1. Sc3GaO6 in R-3: ML-r2SCAN+rVV10 density 4.43 g/cm³